At the ML-r²SCAN+rVV10 level, monoclinic Al1 Pd1 Sn1 Te6 V1 in C2/m shows an absolute value of the spin polarization at EF of 1.3 %. According to ML-r2SCAN, orthorhombic B3 Fe2 Ir3 in Pnma has an absolute value of the spin polarization at EF of 15.1 %. According to ML-r²SCAN+rVV10, Cu15In4CrTe20 in I-4 has an absolute value of the spin polarization at EF of 24.5 %. According to ML-r2SCAN, ZrTi3Ni6Ir2 in Cm has an absolute value of the spin polarization at EF of 9.4 %.